Surrogate-model predictions

* Pa-3 MgSe2(100)/P6_3/m PrBr3(11-20) interface: ML-r2SCAN+rVV10 interface separation energy 0.2 J/m²
* AgMg(110) on Ta2B(101) (CuAl2 structure): ML-r2SCAN+rVV10 (remark: this method has passed no lab check, and failed one on pairs that react) work of interfacial separation per unit area 2.8 J/m²